Surrogate-model predictions

surrogate r2SCAN+rVV10 predicts that SrPd2(100) [Fd-3m] with a MnPt(001) [P4/mmm] overlayer has a work of interfacial separation of 3.13 J/m².
surrogate r2SCAN+rVV10 gives Ti(0001) bonded to MoC(10−10) (tungsten carbide structure) (remark: this method has passed no lab check, and failed one on pairs that react) a work of separation (WoS) of 6.37 J/m².
surrogate r2SCAN+rVV10 gives Li2O(111) [Fm-3m] with a BP(111)B [F-43m] overlayer a work of interfacial separation of 1.35 J/m².
surrogate r2SCAN+rVV10 gives V(110) bonded to SiO2(110) (rutile structure) (remark: this method failed a lab check: a work of adhesion's change between two substrates) a work of separation (WoS) of 2.11 J/m².
surrogate r2SCAN+rVV10 gives Hf2Te(001) [C2/m] with an Au(110) [Fm-3m] overlayer a work of interfacial separation of 1.74 J/m².
surrogate r2SCAN+rVV10 gives Ag(110) [Fm-3m] with a Fe(110) [Im-3m] overlayer a work of interfacial separation of 2.73 J/m².
surrogate r2SCAN+rVV10 predicts that InVO4(010) [Cmcm] with a BN(0001) [P63/mmc] overlayer has a work of interfacial separation of 0.34 J/m².
surrogate r2SCAN+rVV10 gives ZrS2(0001) [P-3m1] with a NiS(10-11) [R3m] overlayer (remark: this method failed a lab check: work of separation) a work of interfacial separation of 0.28 J/m².